CuAu3(100) deposited on tantalum carbide (100) | ML-r2SCAN+rVV10 (remark: this method failed a lab check) | W_sep 2.23 J/m²
orthorhombic Mg6GaGe2 [Immm] | ML-r2SCAN+rVV10 | ΔEf -0.21 eV atom⁻¹
orthorhombic Sr4Pt [Cmce] | ML-r²SCAN | shear modulus G 9.9 GPa
hexagonal Ti (titanium) [P63/mmc], dilute Al impurity | ML-r²SCAN | heat of solution ΔH_sol from the pure element -1.01 eV
ScNi2/SiGe(100) | ML-r2SCAN with HSE06 band edges (remark: this method failed a lab check) | n-type barrier height 0.42 eV
junction between zinc telluride and MgSeTe (6.25% Te), coherently strained to (001)-oriented InP | ML-HSE06 + SOC (remark: this method failed a lab check) | conduction band offset of MgSe0.9375Te0.0625 with respect to ZnTe -0.46 eV
non-crystalline Se0.6Sb0.21Ge0.14Te0.05 | ML-r2SCAN+rVV10 (remark: a learned potential made the glass) | Young's modulus 16.8 GPa
monoclinic C3H5ClN2O(21-1) surface [P21/c] | ML-RPBE | N adsorption energy (RPBE) 2.48 eV
LaAsTe(100)/titanium dioxide (110) [P42/mnm] heterointerface, lattice match 2 | ML-r2SCAN+rVV10 with HSE06 band edges | valence band offset of LaAsTe with respect to TiO2 3.11 eV
non-crystalline silicon titanium oxynitride (Si0.76Ti0.24O0.563N0.958) | ML-r²SCAN (remark: a learned potential made the glass) | low-frequency dielectric constant 10.5
tetragonal Fe4Ni5Pt4 [I4/m] | ML-r²SCAN | plasma energy 4.57 eV
trigonal Zn3In2O4 [P-3m1] | ML-r²SCAN | predicted bandgap 0.00 eV
orthorhombic Sr2Cu3FeO5 [Cmcm] | ML-r2SCAN+U | me* 7.9 m₀
double perovskite La2MgPtO6, F-for-O substitution | ML-HSE06 (remark: further charges may be stable) | (+/0) charge transition level above the VBM 2.05 eV
monoclinic Ca3ZnCoO6 [C2/c], interstitial Zn (Zn_i) diffusion, ion charge: 2, path: the easiest | ML-r2SCAN+U on a learned potential's paths | activation barrier for hopping 0.33 eV
triclinic N20H18O [P-1] | ML-r2SCAN+rVV10 | hole effective mass 15.5 m₀
CaGeTe2 [Cm], temperature: 300 | ML-r²SCAN | κL (avg., isotopically pure, 300 K, r2SCAN-BTE) 2.07 W/(m·K)
Ga4Ir3 [I4/mmm] | ML-r²SCAN | ΔEf -0.32 eV atom⁻¹
TiV4Mn [C2/m] | ML-r²SCAN | predicted bandgap 0.00 eV
Ca2NiGa7 [P-4m2] | ML-r²SCAN | shear modulus G 29.9 GPa
amorphous Si78Al13Ti9 oxide | ML-r2SCAN+rVV10 (remark: a learned potential made the glass) | formation energy per atom -3.01 eV atom⁻¹
junction between AlGaAs (43.75% Al) and Si0.46875Ge0.40625Sn0.125, coherently strained to (110)-oriented Si | ML-HSE06 + SOC (remark: this method failed a lab check) | valence band offset of Al0.4375Ga0.5625As with respect to Si0.46875Ge0.40625Sn0.125 -0.65 eV
rubidium trisulfide (100) deposited on Ba3As2O8(0001) | ML-r2SCAN+rVV10 (remark: this method failed a lab check) | W_sep 0.27 J/m²
ZnMo3S8 [P-6m2] | ML-PBEsol+U | static k value 12.2
junction between aluminum arsenide and In0.1875Al0.3125Ga0.5P, coherently strained to (001)-oriented GaAs | ML-HSE06 + SOC (remark: this method failed a lab check) | conduction band offset of In0.1875Al0.3125Ga0.5P with respect to AlAs -0.03 eV
tetragonal Fe2ScO6 [P42/mnm] | ML-r2SCAN+U | shear modulus G 75 GPa
orthorhombic Cu2Be13Se14 [P2221] | ML-HSE06 | predicted bandgap 2.40 eV
lithium bromide (100)/titanium dioxide (100) [P42/mnm] heterointerface, lattice match 2 | ML-r2SCAN+rVV10 with HSE06 band edges | valence band offset of LiBr with respect to TiO2 1.28 eV
rhombohedral Ba2SrTeO6 [R-3], N-for-O substitution, under the most favorable growth conditions for the defect | ML-r2SCAN with HSE06 band edges (remark: further charges may be stable) | defect formation energy at mid-gap 3.53 eV
CaBe2Sb2 [P-3m1] | ML-r2SCAN+rVV10 (remark: without LO-TO splitting) | highest optical phonon frequency at Γ 442 1/cm
tetragonal Cs2TaSbO6 [P4/mmm] | ML-r²SCAN | ΔEf -2.16 eV atom⁻¹
MoIr3 on GaP(001) | ML-r2SCAN with HSE06 band edges (remark: this method failed a lab check) | n-type barrier height 1.11 eV